# Predictions of a model fitted to DFT for real and hypothetical materials (not calculations)

crystal, space group, system, functional, remark, result
K2ZrF6, #15, -, ML-HSE06, -, electronic part of the relative permittivity (ε_el) 2.20
a-Si0.6Tb0.4O1.8/SiGe3, -, -, ML-r2SCAN with hybrid band edges, a learned potential made the glass; this method failed a lab check; 4f levels left out, conduction-band offset ΔE_c (Si0.6Tb0.4O1.8 relative to SiGe3) 3.19 eV
orthorhombic KAs (001) on cubic PbSe (100), -, -, ML-r2SCAN+rVV10, this method failed a lab check, work per unit area to separate the interface into two free surfaces 0.42 J/m^2
LiMnHfO4, #152, -, ML-r2SCAN+U, -, E_f -2.83 eV per atom
75SiO2–19Al2O3–6TiO2 glass (mol%), -, -, an ML model of a learned potential, -, mass density (ρ) 2.35 g/cc
AgP2, #14, -, ML-r²SCAN, -, ε(0) 13.8
Sr3PbS4, #166, P(S) defect, "an ML model of the study of a defect (r2SCAN, against HSE06's band edges, with one trapped carrier's self-interaction removed)", further charges may be stable, ΔE_f of the defect at midgap under optimal growth conditions for its formation 0.91 eV
Ga4SnO7, #31, "Sb(Sn) defect, in the growth that favours it most", ML-r2SCAN with HSE06 band edges, further charges may be stable, formation energy (E_F = E_g/2) 0.83 eV
TiSi gate on a-HfO2, -, -, ML-r²SCAN, a learned potential made the glass; this method failed a lab check, EWF 3.72 eV
film of Pt (111) on WSi-terminated W5Si3 (110), -, -, ML-r2SCAN+rVV10, this method failed a lab check, reversible work per unit area to separate the interface into two free surfaces 5.29 J/m^2
MnGeOs3Pt3, #51, -, ML-PBEsol, -, elastic shear modulus 132 GPa
film of Ag (001) on LiYF4 (112), -, -, ML-r2SCAN+rVV10, this method failed a lab check, reversible work per unit area to separate the interface into two free surfaces 0.41 J/m^2
Sc2FeCo5B2, #127, (100) surface plane, ML-RPBE, -, RPBE ΔE_ads(*H) -0.88 eV
LiLaScTaO6, #7, -, ML-LDA, -, elastic shear modulus 78 GPa
SrCuMgPt3, P-6m2, -, ML-r²SCAN, -, bulk resistivity at room temperature 15.3 uOhm cm
Mo (111)/WS2 monolayer, -, -, ML-r2SCAN+rVV10, -, work of adhesion W_adh for rigid separation 1.58 J/m^2